Estimated by a model fitted to DFT

1. bixbyite In<sub>2</sub>O<sub>3</sub>, silver–lithium defect pair (Ag<sub>In</sub>–Li<sub>i</sub>): ML-predicted HSE06 E<sub>bind</sub> (Fermi level at the host's own trapped hole's level, isolated defects minus complex) -0.06 eV
2. alpha-quartz SiO2 (space group P3221), B on Si's site next to interstitial O: ML-predicted HSE06 (remark: shallow levels aren't counted) (1-/0) thermodynamic transition level above the valence band edge 3.25 eV
3. 4H-SiC (space group P6<sub>3</sub>mc), boron–zinc defect pair (B<sub>C</sub>–Zn<sub>Si</sub>): surrogate HSE06 (remark: shallow levels aren't counted) (1+/2+) thermodynamic transition level above the valence band edge 0.03 eV
4. wurtzite AlN (space group P63mc), B on Al's site next to I on N's site: estimated HSE06 E<sub>bind</sub> (B<sub>Al</sub>[0] + I<sub>N</sub>[0] + e⁻ -> (B<sub>Al</sub>-I<sub>N</sub>)[1-], isolated defects minus complex) 1.86 eV
5. GaN, lithium–selenium defect pair (Li<sub>Ga</sub>–Se<sub>N</sub>): ML-predicted HSE06 (remark: shallow levels aren't counted) (0/1+) thermodynamic transition level above the valence band edge 0.49 eV
6. polar orthorhombic HfO<sub>2</sub> (space group Pca2<sub>1</sub>), lutetium–nickel defect pair (Lu<sub>Hf</sub>–Ni<sub>i</sub>): ML-estimated HSE06 (remark: shallow levels aren't counted) (0/1+) thermodynamic transition level above the valence band edge 2.55 eV
7. diamond cubic Si (space group Fd-3m), Se on Si's site next to interstitial F: ML-estimated HSE06 E<sub>bind</sub> (Se<sub>Si</sub>[1+] + F<sub>i</sub>[1-] -> (Se<sub>Si</sub>-F<sub>i</sub>)[0], isolated defects minus complex) 1.09 eV
8. C (space group Fd-3m), Si on C's site next to interstitial Be: ML-HSE06 E<sub>bind</sub> (E<sub>F</sub> = E<sub>v</sub> + E<sub>g</sub>/2, isolated defects minus complex) -0.11 eV
9. monoclinic ZrO<sub>2</sub> (space group P2<sub>1</sub>/c), lanthanum–tungsten defect pair (La<sub>Zr</sub>–W<sub>Zr</sub>): ML-estimated HSE06 (remark: shallow levels aren't counted) (1+/2+) thermodynamic transition level below the conduction band edge 4.77 eV
10. beta-Ga2O3 (space group C2/m), vacancy of O next to interstitial Co: ML-HSE06 E<sub>bind</sub> (V<sub>O</sub>[0] + Co<sub>i</sub>[2+] -> (V<sub>O</sub>-Co<sub>i</sub>)[2+], isolated defects minus complex) 0.41 eV
11. anatase TiO<sub>2</sub>, phosphorus–sulfur defect pair (P<sub>Ti</sub>–S<sub>O</sub>): ML-estimated HSE06 E<sub>bind</sub> (P<sub>Ti</sub>[1+] + S<sub>O</sub>[4+] -> (P<sub>Ti</sub>-S<sub>O</sub>)[5+], isolated defects minus complex) 0.82 eV